# Output of a DFT surrogate

According to ML-DFT-r2SCAN, Zr4W3 [P6/mmm] has a resistivity–mean free path product along the worst axis of 14.9 ×10⁻¹⁶ Ω m².

According to ML-DFT-r2SCAN, Mg4AuCu3 [P4/mmm] has a resistivity–mean free path product along the worst axis of 9.8 ×10⁻¹⁶ Ω m².

According to ML-DFT-r2SCAN, Sr3RhZn3 [P4_2/mnm] has a resistivity–mean free path product along the worst axis of 37.1 ×10⁻¹⁶ Ω m².

According to ML-DFT-r2SCAN, La2SnSb [Cmcm] has a resistivity–mean free path product along the worst axis of 78 ×10⁻¹⁶ Ω m².

According to ML-DFT-r2SCAN, Yb2Ga6Fe2Ag [P2_1] has a resistivity–mean free path product along the worst axis of 45.8 ×10⁻¹⁶ Ω m².

At the ML-DFT-r2SCAN level, YZrGa4 [Immm] shows a resistivity–mean free path product along the worst axis of 28.0 ×10⁻¹⁶ Ω m².

At the ML-DFT-r2SCAN level, Nb4AlAs [P4/mcc] shows a resistivity–mean free path product along the worst axis of 25.1 ×10⁻¹⁶ Ω m².

According to ML-DFT-r2SCAN, HfZr3Au2 [P-4] has a resistivity–mean free path product along the worst axis of 29.5 ×10⁻¹⁶ Ω m².

At the ML-DFT-r2SCAN level, W2AlSi3 [P4mm] shows a resistivity–mean free path product along the worst axis of 36.8 ×10⁻¹⁶ Ω m².

At the ML-DFT-r2SCAN level, Ni2Pd [I4/mcm] shows a resistivity–mean free path product along the worst axis of 7.8 ×10⁻¹⁶ Ω m².

At the ML-DFT-r2SCAN level, La2CdAl3 [R-3m] shows a resistivity–mean free path product along the worst axis of 20.2 ×10⁻¹⁶ Ω m².

At the ML-r2SCAN+rVV10 level, InCuTe4As6 [Pmn2_1] shows a resistivity–mean free path product along the worst axis of 183 ×10⁻¹⁶ Ω m².